Estimated by a model fitted to DFT

Pm-3m FeCo(110) on Fm-3m Na2S(111) | surrogate r²SCAN+rVV10 (remark: this method failed a lab check: work of separation) | interfacial work of separation: 0.51 J m-2
PrCd(100)/LaCuO3(01-12) interface | surrogate r²SCAN+rVV10 | interfacial work of separation: 5.9 J m-2
I4/m Zr5Te4(110) on P-1 HfZrO4(110) [baddeleyite (110)] | surrogate r²SCAN+rVV10 (remark: this method failed a lab check: work of separation) | interfacial work of separation: 1.25 J m-2
Cu3Au(111) on ZrO2(001) (baddeleyite structure) | surrogate r²SCAN+rVV10 (remark: this method failed a lab check: a work of adhesion's change between two substrates) | interfacial work of separation: 0.9 J m-2
film of In(101) on LaB6(111) | surrogate r²SCAN+rVV10 (remark: this method has passed no lab check, and failed one on pairs that react) | interfacial work of separation: 0.92 J m-2
Zr5Si3(10-10)/Pt2Si(112) interface | surrogate r²SCAN+rVV10 | interfacial work of separation: 4.02 J m-2
MnIr(110)/CoSn2(100) interface | surrogate r²SCAN+rVV10 | interfacial work of separation: 2.79 J m-2
Mo(110)/YCrO3(001) interface | surrogate r²SCAN+rVV10 (remark: this method failed a lab check: work of separation) | interfacial work of separation: 2.62 J m-2
YPt3(110)/PrScO3(001) interface | surrogate r²SCAN+rVV10 (remark: this method failed a lab check: work of separation) | interfacial work of separation: 2.34 J m-2
P21/m TaSe3(001) on P6/mmm YB2(11-20) | surrogate r²SCAN+rVV10 | interfacial work of separation: 1.63 J m-2
Lu(0001)/Ho(10-11) interface | surrogate r²SCAN+rVV10 | interfacial work of separation: 2.42 J m-2
Nb6C5(11-1)/Al(110) interface | surrogate r²SCAN+rVV10 | interfacial work of separation: 3.21 J m-2
film of Pt3Sn(111) on RhSi(001) | surrogate r²SCAN+rVV10 (remark: this method has passed no lab check, and failed one on pairs that react) | interfacial work of separation: 2.76 J m-2
ZnGa2S4(100)/LiO(0001) interface | surrogate r²SCAN+rVV10 | interfacial work of separation: 0.38 J m-2
FeP2(010)/Na2Te(110) interface | surrogate r²SCAN+rVV10 | interfacial work of separation: 0.54 J m-2
Fm-3m NdSe(100) on P-421m BaSe3(100) | surrogate r²SCAN+rVV10 (remark: this method failed a lab check: work of separation) | interfacial work of separation: 1.4 J m-2
Bi2Ir2O7(100)/In(001) interface | surrogate r²SCAN+rVV10 | interfacial work of separation: 2.04 J m-2
Ta(110)/ScCl3(0001) interface | surrogate r²SCAN+rVV10 (remark: this method failed a lab check: work of separation) | interfacial work of separation: 0.36 J m-2
rhombohedral MoS2(0001)/ZnPdF6(0001) interface | surrogate r²SCAN+rVV10 | interfacial work of separation: 0.42 J m-2
NbP(103)/VIr3(110) interface | surrogate r²SCAN+rVV10 | interfacial work of separation: 4.11 J m-2
Cmce CoGe2(201) on P6/mmm HfB2(0001) | surrogate r²SCAN+rVV10 | interfacial work of separation: 4.65 J m-2
P4/mmm MnPd(110) on Fd-3m Ge(111) | surrogate r²SCAN+rVV10 (remark: this method failed a lab check: work of separation) | interfacial work of separation: 2.33 J m-2
HfTe5(010)/LaBr3(10-10) interface | surrogate r²SCAN+rVV10 (remark: this method failed a lab check: work of separation) | interfacial work of separation: 0.21 J m-2
I4/mcm Ir3Si(110) on R-3m Sb(0001) | surrogate r²SCAN+rVV10 | interfacial work of separation: 2.65 J m-2
P-6m2 TaN(10-11) on I41/amd YSi2(101) | surrogate r²SCAN+rVV10 | interfacial work of separation: 3.02 J m-2
P6422 TaSi2(0001) on Fm-3m K2SiF6(111) | surrogate r²SCAN+rVV10 (remark: this method failed a lab check: work of separation) | interfacial work of separation: 0.36 J m-2
ZrTe5(010)/PtIn2(111) interface | surrogate r²SCAN+rVV10 | interfacial work of separation: 0.49 J m-2
CaTi2O4(010)/Cr(100) interface | surrogate r²SCAN+rVV10 | interfacial work of separation: 2.75 J m-2
RuAl(100)/Ir(110) interface | surrogate r²SCAN+rVV10 | interfacial work of separation: 5.31 J m-2
P-3m1 MgI2(0001) on R-3c Ga2O3(0001) | surrogate r²SCAN+rVV10 | interfacial work of separation: 0.3 J m-2
Mg(10-11)/RuB2(100) interface | surrogate r²SCAN+rVV10 | interfacial work of separation: 2.73 J m-2
PtSi(101)/AgInS2(101) interface | surrogate r²SCAN+rVV10 (remark: this method failed a lab check: work of separation) | interfacial work of separation: 1.21 J m-2